compound, space group, case, theory, remark, result
AlV on a-ZrO2, -, -, ML-r2SCAN meta-GGA, a learned potential made the glass; this method failed a lab check, effective work function 3.73 eV
La6Zn4Ag6Ir5, Pmm2, -, ML-GGA-PBEsol, -, phonon-limited resistivity at 300 K 59 μΩ cm
crystalline YZrN2 on amorphous ZrO2 with 2 O/nm² between them, -, -, ML-r2SCAN meta-GGA, a learned potential made the glass; this method failed a lab check, effective work function 3.62 eV
NiY2Zn5, I4/mmm, (001) face, ML-r2SCAN meta-GGA, -, surface energy 1.20 J/m²
melt-quenched amorphous Co41Fe43P16, -, -, ML-r2SCAN meta-GGA, a learned potential made the glass, formation energy -0.08 eV/atom
MgGeAs2(100)/monoclinic Ga2O3(100) interface, -, -, ML-r2SCAN+rVV10 with HSE06 band edges, -, valence offset (film less substrate) 3.51 eV
YHf2N3, P63mc, "neutral N vacancy, N-rich", ML-r2SCAN meta-GGA, -, formation energy 4.10 eV
glassy Al0.49Hf0.37La0.14O0.723N0.641, -, -, ML-r2SCAN with HSE06's shift, a learned potential made the glass; this method failed a lab check, estimated Tauc gap 3.76 eV